Surrogate-model predictions (not calculations)

Within ML-DFT (r2SCAN), a dilute Al impurity in calcium metal (Ca) (#225) is found to have a dissolution energy from the elemental solute of -0.06 eV.
Within ML-r²SCAN+rVV10, monolayer MoTe2 in contact with Fe (100) is found to have a rigid work of separation of 1.21 J/m².